Machine-learning estimates, not calculations

compound & method & remark & work of separation [J/m²] \\
\hline
silica(100) (rutile type) with a CuAu(101) overlayer & surrogate r2SCAN+rVV10 & this method failed a lab check: a work of adhesion's change between two substrates & 0.44 \\